These calculated values have been blurred a little, so none is exact.

Based on approximate HSE, the complex binding energy for neutral pair from neutral constituents (> 0 is attractive) for Al on Hf's site next to F on O's site in HfZrO4 (Pc, an ordered alloy) is estimated at 4.9 eV.
The approximate r²SCAN prediction for the E_rel (lowest found at r = 3.68 Å, q = 0, zero at the nearest pair) of the (N_O–Hf_La) defect complex in hexagonal lanthanum oxide (P-3m1, trigonal) is about 0.5 eV.
When MgAu deposited on InAs (110) (remark: this method failed its lab check) is treated with approximate r²SCAN with HSE06 band edges, the n-type SBH is about -0.09 eV.
Approximate r²SCAN+rVV10 with HSE06 band edges | Bi2O2Se (112) covered by MoP (0001) (remark: this method failed a lab check: a barrier's change between two metals on one substrate) | n-type SBH | -0.17 eV
If approximate r²SCAN is used for the (V_W–N_S) defect complex in tungstenite (tungsten disulfide) (P63/mmc, hexagonal) (remark: N_S–v_W(-3) may not be converged), the resulting complex binding energy for (N_S–V_W)^{3-} formed from N_S^{1-} + V_W^{2-} (> 0 is attractive) is about -0.83 eV.
Approximate r²SCAN puts the (0/1+) defect level above the top of the valence band for Ga on Al's site next to a vacancy of Al in alpha-Al2O3 (R-3c) (remark: Ga_Al–v_Al(+1) can rearrange into a lower defect; Ga_Al–v_Al can rearrange into a lower defect) at about 0.66 eV.
Our approximate HSE06+SOC estimate of the segregation energy relative to the bulk for indium replacing silicon at site 2 (surrounded by 2 Ge and 2 Si) in atomic layer 2 of sample 1 of an amorphous Ni0.50(Si,Ge)0.50 contact on Si0.5Ge0.5 is about -0.6 eV.
The approximate r²SCAN number for the complex binding energy for (N_O–Si_Ga)^{3+} formed from N_O^{2+} + Si_Ga^{1+} (> 0 is attractive) of the (Si_Ga–N_O) defect complex in IGZO (InGaZnO4) (P2/m, monoclinic, alloy in an ordered configuration) (remark: the host may rearrange around N_O(+2)) is about -0.89 eV.
With the approximate HSE functional, the ΔE vs. main interface site (Ga site, In0.5Ga0.5P atomic layer 4) for Zn in place of Al, Ga or In at the interface of In0.5Al0.5P on In0.5Ga0.5P(001) (1.55×10¹⁴ per cm²) works out to -0.05 eV.
Method: approximate r²SCAN+rVV10 with HSE06 band edges; property: conduction band offset ΔE_c (positive if lower in the substrate); structure: Fm-3m Mg2Sn(110) on P-43m Cu3TaTe4(110); value: -0.40 eV.
For 1L-SnSe2/1L-HfSe3 (remark: this method failed a lab check: barrier for holes), the valence band offset ΔE_v (positive if lower in the top layer) expected from approximate r²SCAN+rVV10 with HSE06 band edges is about 1.08 eV.
At the approximate r²SCAN level, the barrier to long-range migration in three dimensions for Mn migration by the interstitial mechanism in Sc2O3 (Ia-3, bixbyite, charge +2, unpaired electrons: 5) is about 0.9 eV.
Our approximate HSE estimate of the E(Ge site, 2nd atomic layer of Ge) − E(main interface site) for Ge on (110) Si with Te substitution for either Ge or Si at the interface (areal density 1.59 × 10¹⁴ cm⁻²) is 0.03 eV.
When the (Zr_Si–F_O) defect complex in quartz (silica) (P3221, trigonal) is treated with approximate r²SCAN, the metastable (0/1+) defect level above the top of the valence band is 4.8 eV.
